Estimated by a model fitted to DFT

formula  space group  case  theory  result
4H-SiC  -  Ca in interstitial configuration in charge state +2  ML-estimated r2SCAN  migration energy 2.22 eV
BAs  F-43m  Hf migration by the interstitial mechanism, zinc-blende, charge 0  surrogate r2SCAN  diffusion barrier 2.58 eV
Si2N2O  Cmc21  interstitially diffusing Fe [+1], orthorhombic  ML-HSE06  long-range migration barrier 0.46 eV
monoclinic HfO2  -  Ru_i [0]  surrogate r2SCAN  kinetic barrier to long-range diffusion 2.59 eV
zinc-blende GaP  -  interstitial S atoms with charge 0  surrogate r2SCAN  migration barrier 1.01 eV
SnO2  P42/mnm  Be_Sn–V_Sn pair carrying total charge -6, rutile  ML-predicted r2SCAN  migration barrier 1.84 eV
In2O3  Ia-3  vacancy-assisted Ta on In sites (with V_In) in the -1 charge state, bixbyite  ML-estimated r2SCAN  migration barrier 3.13 eV
InP  F-43m  Te interstitial in the +2 charge state, zinc-blende  ML-r2SCAN  energy barrier for diffusion (excluding formation) 1.24 eV
LiTaO3  R3c  Al migration by the interstitial mechanism, rhombohedral, charge +1  ML-estimated HSE06  diffusion barrier 1.44 eV
litharge-type SnO  -  +2 state of Ag_int  ML-predicted r2SCAN  kinetic barrier to long-range diffusion 0.6 eV
AlN  P63mc  Co_int, q = +3, wurtzite  ML-estimated r2SCAN  hopping barrier for long-range diffusion 2.83 eV
C  Fd-3m  vacancy-assisted La on C sites (with V_C) [-2], diamond-cubic  estimated r2SCAN  migration barrier 9.24 eV
YF3  -  Co in interstitial configuration in the +3 charge state, orthorhombic  ML-estimated HSE06  migration energy 2.05 eV
anatase TiO2  -  +1 state of P_O + V_O complex  ML-predicted HSE06  migration barrier 2.15 eV
zincblende ZnTe  -  vanadium diffusing interstitially, singly positive  surrogate r²SCAN  migration barrier 0.86 eV
Y2O3  Ia-3  P migration by the interstitial mechanism, bixbyite, charge -1  ML-HSE06  migration barrier 1.47 eV
CaF2  Fm-3m  Br(i) carrying total charge +3, fluorite-type  ML-r2SCAN  migration barrier 1.94 eV
ZnO  -  K_Zn with a neighbouring V_Zn in charge state -3, wurtzite  estimated r2SCAN  rate-limiting migration barrier 1.43 eV
WS2  P63/mmc  interstitial In atom in the +1 charge state, bulk 2H  surrogate HSE06  kinetic barrier to long-range diffusion 1.36 eV
Ge  Fd-3m  interstitial Pd atoms with charge +1, diamond-cubic  ML-estimated HSE06  energy barrier for diffusion (excluding formation) 0.14 eV
zinc-blende ZnS  -  interstitial Pt with charge +1  ML-estimated HSE06  migration energy 0.46 eV
ZnSe  F-43m  Lu migration by the interstitial mechanism, zinc-blende, charge +3  estimated r2SCAN  activation energy for migration 1.34 eV
GaAs  F-43m  S migration by the vacancy mechanism, zinc-blende, on As's site, paired with a vacancy of As, charge -1  surrogate r2SCAN  migration energy 2.83 eV
Al2O3  -  Cr(i)(0), corundum  ML-predicted HSE06  migration barrier 2.92 eV
Cu2O  Pn-3m  Pd interstitial, q = 0, cuprite  estimated r2SCAN  activation energy for migration 0.6 eV
InGaAs2  -  Au_int^-1, ordered zinc-blende  ML-estimated HSE06  activation energy for migration 0.59 eV
ZrSiO4  I41/amd  +3 state of interstitial In, zircon-type  surrogate r2SCAN  energy barrier for diffusion (excluding formation) 0.37 eV
Ir  -  diffusing F interstitials, fcc  surrogate r2SCAN  long-range migration barrier 1.16 eV
LaAlO3  R-3c  +1 state of interstitially diffusing Pd, rhombohedral  ML-estimated HSE06  long-range migration barrier 1.59 eV
BN  F-43m  interstitial palladium diffusion, zinc-blende, charge +2  ML-predicted r2SCAN  migration barrier 2.01 eV
CdTe  F-43m  I migration by the interstitial mechanism, zinc-blende, charge -1  ML-estimated r2SCAN  hopping barrier for long-range diffusion 0.84 eV
HfSiO4  I41/amd  As on interstitial sites with charge 0, zircon-type  ML-r2SCAN  long-range migration barrier 0.57 eV